Estimated by a model fitted to DFT

Formula & Symmetry & Case & Theory & Result \\
\hline
Ga2O3 & C2/m & interstitially diffusing As in charge state -1, β-phase & ML-r2SCAN & hopping barrier for long-range diffusion 0.46 eV \\
HfSiO4 & - & Sr interstitial with charge +2, zircon-type & estimated r2SCAN & migration barrier 0.37 eV \\